Learned estimates of DFT results for real and hypothetical materials (not first-principles results).

ML-r²SCAN gives monoclinic KLiTiS₃ (space group C2/c, monoclinic) an ε_s of 16.9.

ML-r²SCAN+U predicts that tetragonal Hf₈Mn₈SnPt₇O₄₈ (space group I4₁md, tetragonal) (at 300 K) has a k_L (no isotope scattering) of 12.0 W/(m K).

ML-r²SCAN+rVV10 predicts that a-Si₂₃.₁Al₁₀.₄Ge₅O₄₁.₂N₂₀.₃ (remark: a learned potential made the glass) has a Young's modulus E of 132 GPa.

ML-HSE06 predicts that orthorhombic CaV₂O₅ (space group Cmcm, orthorhombic) has an ion-clamped dielectric constant of 3.41.

ML-r²SCAN+rVV10 gives Ti₂O(011̄1) grown on BaO(100) (remark: this method failed a lab check) a work of interfacial separation of 1.36 J/m^2.

ML-RPBE gives the (212) surface plane of triclinic YScMg₃ (space group P1̄, triclinic) a RPBE-calculated hydrogen adsorption energy ΔE_H* of -0.82 eV.

ML-r²SCAN+U predicts that orthorhombic KVO₂(OH)₂ (space group P2₁2₁2₁, orthorhombic) has an orientation-averaged linear expansion coefficient α(300 K) of 24.3 10⁻⁶/K.

ML-r²SCAN predicts that SnSi23O48 (space group Cmmm) has an electron band mass of 0.57 m_e.

ML-r²SCAN and r²SCAN+rVV10 predicts that SiTeO5 (space group C2/c) has an ε_s of 7.4.

ML-r²SCAN+rVV10 on a learned potential's paths predicts that Fᵢ migration in tetragonal EuOF (space group P4/nmm, tetragonal) (path: the easiest) has a diffusion barrier of 0.33 eV.

ML-r²SCAN predicts that the (112̄0) surface plane of rhombohedral ordered MgTe₀.₅S₀.₅ (space group R3m, rhombohedral) has an IP of 5.77 eV.

ML-r²SCAN gives monoclinic TbBi₂O₄At (space group P2₁, monoclinic) an ion-clamped dielectric constant of 6.35.

ML-r²SCAN gives amorphous Ti36Al33Sb19Sc12 oxide (remark: a learned potential made the glass) a predicted E_g including tail states of 3.04 eV.

ML-r²SCAN gives monoclinic ordered Ga₀.₂Al₀.₈N (space group Cc, monoclinic) a hole effective mass of 1.63 m_e.

ML-r²SCAN predicts that orthorhombic Ca₃Ga₂Cu (space group Cmmm, orthorhombic) has an E_f of -0.31 eV/atom.

ML-RPBE gives the (011̄5) surface plane of rhombohedral Sr₄Ni₅AgSn₆ (space group R3̄m, rhombohedral) a RPBE-calculated hydrogen adsorption energy ΔE_H* of -0.32 eV.

an ML model of a dielectric-dependent hybrid + spin-orbit coupling gives a LaAlO₃/AgTaO₃ heterostructure, coherently strained to (001)-oriented BiAlO₃ (remark: this method failed a lab check) a valence band discontinuity ΔE_v (positive if higher in LaAlO₃) of -0.79 eV.

ML-HSE06 gives an arsenic monovacancy in monoclinic BeSiAsP (space group Cc, monoclinic) (remark: further charges may be stable) a charge-state transition level (0/+) referenced to the VBM of 0.90 eV.

ML-HSE06 predicts that Cd2AsI (space group P3m1) has an ion-clamped dielectric constant of 6.83.

ML-r²SCAN gives O in W at 850 K a segregation free energy at grain boundaries (ΔF_seg) of -3.12 eV.

ML-r²SCAN predicts that tetragonal Mn₂Co₃Zn₂ (space group I4/mmm, tetragonal) has an incompressibility of 140 GPa.

an ML model of the study of a defect (r²SCAN, against HSE06's band edges) gives fluorine at an interstitial site in orthorhombic MgGeO₃ (space group Cmcm, orthorhombic) (remark: further charges may be stable) an E_form (mid-gap Fermi level, growth conditions favoring the defect) of 4.00 eV.

ML-r²SCAN predicts that Ta2Cr3B4 (space group C2/m) has a shear modulus of elasticity of 199 GPa.

an ML model of a learned potential gives a-S-Sb-Te-Si (16 at.% Sb, 16 at.% Te and 13 at.% Si, balance S) a density of 3.38 g/cm^3.

ML-r²SCAN+rVV10 with HSE06 band edges gives HfN(100)/AgScO₂(011̄2) (remark: this method failed a lab check) an electron Schottky barrier of 0.71 eV.

ML-r²SCAN predicts that the (001) surface of AlGa2Ni3 (space group P4/mmm) has a γ_surf of 1.73 J/m^2.

ML-r²SCAN+rVV10 gives Gd₃NbO₇(100) grown on KSmS₂(101̄4) (remark: this method failed a lab check) a work of interfacial separation of 1.19 J/m^2.

ML-r²SCAN+rVV10 predicts that two-layer NiGeTe₃ (remark: this method failed a lab check) has an interlayer separation energy of 0.356 J/m^2.

ML-HSE06 predicts that sulfur replacing nitrogen in B1 AlN (remark: further charges may be stable) has a charge-state transition level (0/+) referenced to the VBM of 5.66 eV.

ML-r²SCAN with HSE06 band edges gives lithium replacing beryllium in orthorhombic HgBe₂Se₃ (space group Fdd2, orthorhombic) (in the growth that favours it most) (remark: further charges may be stable) an E_form (E_F at midgap) of -0.07 eV.

ML-r²SCAN predicts that monoclinic Ba₄Si₄C₃ (space group P2₁, monoclinic) has a predicted band gap E_g of 0.41 eV.

ML-r²SCAN gives amorphous Fe88P11Ta1 (remark: a learned potential made the glass) a formation energy E_f of -0.01 eV/atom.